TiMnIrAl [I-4m2] by ML-r2SCAN => maximum on-site magnetic moment 3.70 μB
Sr6Mn2Fe2O13 [P4/mmm] by ML-r²SCAN+U => maximum on-site magnetic moment 3.68 μB
Gd2MnGeO7 [Fd-3m] by ML-HSE06 => maximum on-site magnetic moment 7.0 μB
Ti4MoC5 [I4/m] by ML-r2SCAN => maximum on-site magnetic moment 0.218 μB